Output of a DFT surrogate for possibly hypothetical materials (not calculations):

When the monoclinic AuTaO4 (33-1) surface in C2/c (from the bulk band edges) is calculated with ML-DFT (r2SCAN), the IP is 7.59 eV.
When the rhombohedral LuOF (01-12) surface in R-3m (from the bulk band edges) is calculated with ML-DFT (r2SCAN), the IP is 7.09 eV.
When the tetragonal SrAu2O4 (110) surface in I41/a (from the bulk band edges) is calculated with ML-hybrid DFT (HSE06), the IP is 6.83 eV.
When the (110) surface of LaInO3 in C2/c (from the bulk band edges) is calculated with ML-hybrid DFT (HSE06), the IP is 6.28 eV.